Estimates from a network trained on simulations for materials that may not exist (not first-principles results).

When Sc3Pt8Mg (#160) is calculated with ML-r²SCAN, the reflectance (450 nm) is 61 %. We ran ML-r²SCAN on AcPt2In4 (Pnma) and found that its reflectance (450 nm) is 52 %. We ran ML-r²SCAN on Nb12Cu3Ni2C10 (#194) and found that its reflectance (450 nm) is 51 %. We ran ML-r²SCAN on TiRhRu2 (#63) and found that its reflectance (450 nm) is 67 %. When Zr4O2N3 (#166) is calculated with ML-r²SCAN, the reflectance (450 nm) is 50 %. When Pb4ScSeS2 (#10) is calculated with ML-r2SCAN+rVV10, the reflectance (450 nm) is 47 %. We ran ML-r²SCAN on Gd2HfN3 (#139) and found that its reflectance (450 nm) is 18 %. When HfGaIr2 (#25) is calculated with ML-r²SCAN, the reflectance (450 nm) is 48 %.